A fitted model's guesses for possibly hypothetical materials.

* Hf$_{8}$Ta$_{4}$Zn$_{3}$Cu [P$\bar{4}$2m]: ML-r2SCAN meta-GGA intraband plasma frequency 3.44 eV
* V$_{4}$W$_{4}$Mo$_{5}$ [C2/m]: ML-r2SCAN meta-GGA intraband plasma frequency 6.22 eV
* Y$_{6}$Cu$_{4}$Ru$_{5}$Au$_{3}$ [Pmm2]: ML-r2SCAN meta-GGA intraband plasma frequency 2.99 eV
* Ba$_{4}$Nb$_{6}$Ga$_{6}$Pd$_{7}$Rh$_{2}$ [Fmmm]: ML-r2SCAN meta-GGA intraband plasma frequency 2.35 eV
* LaScPt$_{2}$ [Amm2]: ML-r2SCAN meta-GGA intraband plasma frequency 4.28 eV
* Bi$_{4}$CaMg$_{2}$ [R$\bar{3}$m]: ML-r2SCAN meta-GGA intraband plasma frequency 4.34 eV
* ordered HfSn$_{0.5}$Ge$_{0.5}$ [P2$_{1}$/m]: ML-r2SCAN meta-GGA intraband plasma frequency 2.74 eV
* Au$_{5}$GaSn$_{4}$ [P1]: ML-r2SCAN meta-GGA intraband plasma frequency 5.82 eV
* TiIn$_{2}$ [Cmmm]: ML-r2SCAN meta-GGA intraband plasma frequency 2.93 eV
* Ba$_{7}$Ca$_{2}$MnGa$_{3}$ [Pmm2]: ML-r2SCAN meta-GGA intraband plasma frequency 1.30 eV
* HfHgB [P-3m1]: ML-r2SCAN meta-GGA intraband plasma frequency 4.53 eV
* ZrAsTe [P4/nmm]: ML-r2SCAN meta-GGA intraband plasma frequency 4.31 eV
* Cs$_{3}$SrAs$_{4}$O$_{12}$ [Im$\bar{3}$m]: ML-r²SCAN+rVV10, from the Fermi surface ⟨ħω_p⟩ 2.13 eV
* Zr$_{6}$Ga$_{2}$B [P$\bar{6}$2m]: ML-r2SCAN meta-GGA intraband plasma frequency 3.39 eV
* CaYOGa [F$\bar{4}$3m]: ML-r2SCAN meta-GGA intraband plasma frequency 4.30 eV
* NbPdS$_{3}$ [Pm]: ML-r²SCAN+rVV10 intraband plasma frequency 2.18 eV